Estimates for ideal, clean interfaces

estimated r2SCAN+rVV10 gives cubic CoAl(100)/SiO2(101) (P41212) (remark: this method failed a lab check: work of separation) a work of separation per unit area of 2.8 J/m^2.